According to ML-r2SCAN meta-GGA, Zn3AgZr4 in P4/mmm, tetragonal has an interband ε2 (2 eV) of 21.1.

According to ML-r2SCAN meta-GGA, V3Al4Ca3Ge8 in C2/m, monoclinic has an interband ε2 (2 eV) of 18.6.